Properties predicted by machine learning (not calculations).

crystal & symmetry & method & remark & ω_max(Γ) [1/cm] \\
\hline
K3NbO(SbO4)2 & Pnma & ML-r²SCANh & without LO-TO splitting & 912 \\
PrGd2Lu9O18 & C2 & ML-r2SCAN meta-GGA & without LO-TO splitting & 596 \\
CaMnSiS4 & Cmcm & ML-r2SCAN meta-GGA & without LO-TO splitting & 543 \\
Ca2DyTaO6 & P21/c & ML-r²SCANh & without LO-TO splitting & 809 \\
TaON & Cc & ML-r2SCAN meta-GGA & without LO-TO splitting & 905 \\
Li5Hf3Zr3Bi4S15 & P2/m & ML-r²SCAN+rVV10 & without LO-TO splitting & 400 \\
ScLa3O6 & P63/mcm & ML-r²SCANh & without LO-TO splitting & 642 \\
In8Ga8Cu3Sb10Te6P3 & Pc & ML-r²SCAN+rVV10 & without LO-TO splitting & 322 \\